These calculated values have been blurred a little, so none is exact

Crystal & System & Theory & Remark & Result \\
\hline
cuprite Cu$_{2}$O & As$_{i}$ diffusion, -1 charge state & approximate DFT (r2SCAN) & The lowest form's or the saddle's largest moves, in the smaller cell and then in HSE06, add up to over 0.8 Å, so HSE06's value is less sure & energy barrier for three-dimensional migration 0.56 eV \\
bixbyite Y$_{2}$O$_{3}$ & Ta$_{i}$ diffusion, +5 charge state & approximate hybrid DFT (HSE06) & r2SCAN's barrier changed by -0.42 eV from the smaller supercell to the larger, so it may not be converged in the cell's size; In r2SCAN a form with the displaced host atom further from the guest, or the host further rearranged, lies up to 0.8 eV below the lowest compact form & energy barrier for three-dimensional migration 1.13 eV \\
zinc-blende BN & diffusion of boron-site iron via boron vacancies, -3 charge state, unpaired electrons: 1 & approximate hybrid DFT (HSE06) & - & energy barrier for three-dimensional migration 4.61 eV \\
α-quartz SiO$_{2}$ & Fe$_{i}$ diffusion, +2 charge state, unpaired electrons: 4 & approximate hybrid DFT (HSE06) & - & migration energy along [0 0 1] 0.07 eV \\